Predictions of a model fitted to DFT for known or invented materials (not simulated directly):

Calculations on BaSr2Ge3O9 in No. 41 (calculated at 300 K) with ML-DFT-r2SCAN yield an isotope-pure lattice thermal conductivity (LTC) of 1.4 W/m·K.